None of the values below was calculated or measured; each is a machine-learned estimate of what the named method would yield. Some random noise has been added.

The predicted incremental interstitial binding energy for interstitial Ag bound to the dopant-decorated vacancy Te2V in germanium (remark: all defects neutral), using ML-estimated HSE06, is 2.7 eV.
The entry for a substitutional C atom at the junction of Ga and Si(001) (remark: an idealized interface) records the ML-estimated r2SCAN segregation energy per dopant atom as -0.6 eV.
Estimated pairwise binding energy for an interstitial Cl atom and the Ru-on-Mo substitution on neighbouring sites in MoS2 (P63/mmc) (remark: all defects neutral) (ML-estimated HSE06): 1.0 eV.
Our ML-estimated r2SCAN estimate of the segregation energy (dopant energy at the best interface site minus that inside the semiconductor) for a single F interstitial in the interfacial region of Mo3Ge/Si(110) (remark: an idealized interface) is -1.3 eV.
ML-estimated r2SCAN energy of segregation (dopant at the optimal interface site minus dopant in the semiconductor) for the VN/Si(001) interface with Te at a site normally held by Si (remark: an idealized interface): -3.3 eV.
The ML-estimated HSE06 result for the pair dissociation energy (energy needed to split the neutral pair into isolated neutral defects) of one N atom in place of a host Si atom next to an extra Pd atom between lattice sites in SiGe, ordered as zinc blende (the real alloy is random) is 1.1 eV.
This section concerns rock salt-type TaN(001) covered first with a sheet density of 1.1e15 F atoms per cm² and then with Ni(111) (remark: this method has passed no lab check, and failed one on pairs that react), whose relaxed work of adhesion in ML-estimated r2SCAN+rVV10 is about 0.45 J/m2.
Entry for substitutional Co on the In site and Au at an interstitial site in adjacent positions in the InP lattice (remark: all defects neutral): ML-estimated HSE06 binding energy = 0.7 eV.
Property: defect-pair binding energy (all species neutral, positive for attraction); system: a defect pair in TiO2 (I41/amd) with a single La atom replacing Ti next to one Sc atom in place of a host Ti atom; ML-estimated HSE06 value: about -0.1 eV.
The ML-estimated HSE06 number for the binding energy (energy released when two neutral defects form a neutral pair) of the Zr_i defect and Ta at an interstitial site in adjacent positions in the SiGe (F-43m) lattice is about 1.1 eV.
For an overlayer of Ag(111) on rock salt-type SrO(001) with a sheet density of 3.8e14 Mn atoms per cm² at the buried interface (remark: not checked against measurements), the work of separation (relaxed separated slabs minus the joined interface, per unit area, with the impurity on its preferred side) expected from ML-estimated r2SCAN is 1.01 J/m2.
Estimated solute segregation energy (energy with the dopant at its preferred interface site less that with it in the semiconductor) for the amorphous Ba0.8La0.2O1.1/Si(001) heterointerface hosting an interstitial Al atom (remark: an idealized interface; a learned potential made the glass) (ML-estimated r2SCAN): about -3.60 eV.
In ML-estimated r2SCAN, the best-site segregation energy (interface minus semiconductor interior) associated with a single H interstitial sitting between the Sn film and the Si(111) surface (remark: an idealized interface) is -1.0 eV.
Going by ML-estimated HSE06, the defect-pair binding energy (all species neutral, positive for attraction) for an interstitial Cu atom next to Br at a site normally held by Ge in SiGe should be 1.46 eV.
ML-estimated HSE06 puts the binding energy (energy released when two neutral defects form a neutral pair) for an extra Ta atom between lattice sites and interstitial Ru on neighbouring sites in HfO2 (P21/c) at 0.34 eV.
If ML-estimated HSE06 is used for silicon containing a single Au interstitial attached to the Mg3V complex, the resulting interstitial detachment energy (cost of moving the added interstitial far from the cluster, all species neutral) is 4.1 eV.
